Surrogate-model predictions for possibly hypothetical materials.

crystal  space group  system  functional  formation enthalpy [eV]
CsZnPO$_4$  No. 62  neutral O vacancy, oxygen-rich environment  ML-r2SCAN meta-GGA  4.48